Surrogate-model predictions

At the ML-predicted r²SCAN+rVV10 level, a film of Ir (111) on LaInO3 (010) (remark: this method failed a lab check: a work of adhesion's change between two substrates) shows a work of separation of 1.99 J/m².
According to ML-predicted r²SCAN+rVV10, P6/mmm YGa2(10-11) on F-43m GaAs(110) (remark: this method failed a lab check: work of separation) has a work of separation of 1.52 J/m².